Machine-learning estimates, not calculations

* NbN(100) [Fm-3m]/Cs2P3(001) [Fmmm] interface: ML-estimated r2SCAN+rVV10 (remark: this method failed a lab check: work of separation) work of separation 0.36 J/m²
* AlN(11−20)/Pb(111) interface: ML-estimated r2SCAN+rVV10 (remark: this method failed its lab check) work of separation 0.68 J/m²
* Co2Al9(001) [P2_1/c]/CoGa3(001) [P4_2/mnm] interface: ML-estimated r2SCAN+rVV10 work of separation 3.28 J/m²
* HfRu(100) [Pm-3m]/TaRu(110) [P4/mmm] interface: ML-estimated r2SCAN+rVV10 work of separation 5.34 J/m²